Machine-learning estimates, not calculations

Sc5Ge3(0001) grown on indium monoselenide (0001) (P-6m2) / ML-estimated r2SCAN+rVV10 (remark: this method failed a lab check: work of separation) / W_sep: 1.9 J/m²
Co2MnGa(100) grown on aluminum antimonide (100) / ML-estimated r2SCAN+rVV10 (remark: this method failed a lab check: work of separation) / W_sep: 2.78 J/m²
Fm-3m ScS(100) on P63/mmc Cd(0001) / ML-estimated r2SCAN+rVV10 / W_sep: 0.72 J/m²
tetragonal molybdenum dioxide (001) grown on zirconium ditelluride (0001) / ML-estimated r2SCAN+rVV10 / W_sep: 0.8 J/m²
nickel monoboride (110) grown on calcium molybdate (101) / ML-estimated r2SCAN+rVV10 (remark: this method failed a lab check: work of separation) / W_sep: 0.88 J/m²
Ru7B3(0001) grown on TiTc(111) / ML-estimated r2SCAN+rVV10 / W_sep: 5.22 J/m²
palladium(111) deposited on B-terminated aluminum diboride (0001) (aluminium diboride structure) / ML-estimated r2SCAN+rVV10 (remark: this method has passed no lab check, and failed one on pairs that react) / W_sep: 3.45 J/m²
yttrium diboride (10-11) grown on yttrium tantalate (001) / ML-estimated r2SCAN+rVV10 (remark: this method failed a lab check: work of separation) / W_sep: 1.64 J/m²